# Learned estimates of DFT results for real and hypothetical materials (not calculations)

ML-RPBE run on SrCdO2 (No. 62), (1 0 0) slab finished: adsorption energy of O by RPBE = 2.5 eV